Machine-learning estimates, not calculations

We ran surrogate DFT-HSE06 on B on C's site next to F on C's site in 4H-SiC (space group P63mc) and found that its binding energy Eb for (B_C-F_C)²⁺ from B_C⁻ + F_C³⁺ (> 0 is attractive) is 1.59 eV.
When P on the As site neighboring Ni on the B site in cubic BAs (space group F4̄3m, no. 216) is calculated with ML-estimated DFT-HSE06 (remark: shallow levels aren't counted), the charge-state transition level (0/+) referenced to the VBM is 0.2 eV.